Machine-learning estimates, not calculations

Crystal  Symmetry  Case  Method  Result
wurtzite GaN  P63mc  nearest-neighbor pair of a Li_i interstitial and a V_Ga vacancy  surrogate HSE06  charge-neutral pair binding energy 3.62 eV
β-Ga2O3  -  nearest-neighbour pair of Si occupying one Ga site and the Nb_Ga substitutional defect  ML-predicted HSE06  binding energy (positive if they attract) (between neutral defects) 0.01 eV
zinc-blende GaAs  -  P on the Ga sublattice paired with Be at a site normally held by Ga at nearest-neighbour distance  surrogate HSE06  complex binding energy, Be_Ga(-1) + P_Ga(+1) → Be_Ga–P_Ga(0) 0.31 eV
wurtzite AlN  -  Na interstitial as a nearest neighbour of a single O atom replacing N  estimated HSE06  binding energy of the neutral pair 2.01 eV
rutile TiO2  -  nearest-neighbor pair of a missing titanium atom and iodine in place of one oxygen atom  ML-estimated HSE06  binding energy for E_F pinned at mid-gap -0.39 eV
monoclinic HfO2  -  Se substituting for O with the Y-on-Hf substitution as its nearest neighbour  ML-predicted HSE06  binding energy of the complex formed via Se_O(+6) + Y_Hf(-1) → Se_O–Y_Hf(+5) 1.65 eV
beta-Si3N4  -  Na-on-Si substitution and the Ge-on-Si substitution side by side  ML-estimated HSE06  Fermi-level-dependent binding energy at the valence band's top 0.19 eV
3C-SiC  -  As_C-Be_C pair  surrogate HSE06  binding energy evaluated at mid-gap 0.77 eV
α-Al2O3  -  In occupying one Al site next to the Si-on-Al substitution  surrogate HSE06  binding energy evaluated at the valence band's top -0.12 eV
quartz-type GeO2  -  Y at a site normally held by Ge adjacent to Cl at an interstitial site  ML-HSE06  association energy for Y_Ge(0) + Cl_i(+1) → Y_Ge–Cl_i(+1) 1.21 eV
cubic BN  -  chlorine at a nitrogen site paired with zinc at a boron site  ML-estimated HSE06  binding energy (positive if they attract) (Cl_N(+2) + Zn_B(-1) → Cl_N–Zn_B(+1)) 2.14 eV
monoclinic ZrO2  P21/c  C replacing an O atom next to a Se_O substitution  ML-predicted HSE06  neutral complex dissociation energy 1.3 eV
zircon-type HfSiO4  -  nearest-neighbour configuration of an extra Na atom between lattice sites and substitutional Mo on the Si site  surrogate HSE06  association energy for Mo_Si(-2) + Na_i(-1) → Mo_Si–Na_i(-3) 1.11 eV
Hf0.5Zr0.5O2 in hafnia's polar orthorhombic form, with Hf and Zr in alternate (001) planes  -  Li on Hf's site next to Sc on Hf's site  surrogate HSE06  neutral-state association energy 1.03 eV